Estimates for ideal, clean interfaces

formula  theory  remark  work of separation [J/m^2]
Fm$\bar{3}$m SrO(100) deposited on P4$_{2}$/nmc ZrO$_{2}$(100)  surrogate r2SCAN+rVV10  -  1.9
I4$_{1}$md NbP(101) deposited on Fm$\bar{3}$m K$_{2}$Te(111)  surrogate r2SCAN+rVV10  this method failed a lab check: work of separation  0.3
P6$_{3}$/mmc Zr(10$\bar{1}$1) deposited on P6$_{3}$/mmc MoSe$_{2}$(0001)  surrogate r2SCAN+rVV10  this method failed a lab check: work of separation  2.1
P63/mmc V2AlC(0001) on I41/amd Sn(101)  surrogate r2SCAN+rVV10  -  3.3
In(101)/PtSi(210) (MnP type)  surrogate r2SCAN+rVV10  this method has passed no lab check, and failed one on pairs that react  1.6
Fm-3m VN(100) on Pbam Ca2SnO4(111)  surrogate r2SCAN+rVV10  this method failed a lab check: work of separation  1.3
I4/m Nb$_{5}$Te$_{4}$(100) deposited on P4$_{2}$/mnm FeGa$_{3}$(101)  surrogate r2SCAN+rVV10  this method failed a lab check: work of separation  1.3
I4/mcm Zr$_{2}$Ni(101) deposited on I$\bar{4}$ ZnGa$_{2}$S$_{4}$(100)  surrogate r2SCAN+rVV10  this method failed a lab check: work of separation  2.4